Properties predicted by machine learning for known or invented materials

La3Al3Zn4BiBO16 [Imma] by ML-r2SCAN meta-GGA -> phonon zero-point energy EZP 69.8 meV atom⁻¹
ZrCuSn2O7 [C2] by ML-r2SCAN+U -> phonon zero-point energy EZP 66.0 meV atom⁻¹
SnGa2Cu6S8 [P-4m2] by ML-r2SCAN meta-GGA -> phonon zero-point energy EZP 36.7 meV atom⁻¹
Na2PdF6 [P42/mnm] by ML-r2SCAN meta-GGA -> phonon zero-point energy EZP 52.1 meV atom⁻¹
AlSnRu2RhO10 [P-31c] by ML-r2SCAN meta-GGA -> phonon zero-point energy EZP 75 meV atom⁻¹
Al2Zn4BiSbO12 [P-1] by ML-r2SCAN meta-GGA -> phonon zero-point energy EZP 68.6 meV atom⁻¹
SnZn2S3 [Cc] by ML-r2SCAN+rVV10 -> phonon zero-point energy EZP 34.8 meV atom⁻¹
NiRhO3 [P-1] by ML-r2SCAN+U -> phonon zero-point energy EZP 69.1 meV atom⁻¹
AgMgRb [Pnma] by ML-r2SCAN meta-GGA -> phonon zero-point energy EZP 18.6 meV atom⁻¹
Ca2MgP2 [Cmc21] by ML-r2SCAN meta-GGA -> phonon zero-point energy EZP 39.9 meV atom⁻¹
aluminum titanate [C2/c] by ML-r2SCAN meta-GGA -> phonon zero-point energy EZP 85 meV atom⁻¹
TiGe [Pnma] by ML-r2SCAN meta-GGA -> phonon zero-point energy EZP 39.0 meV atom⁻¹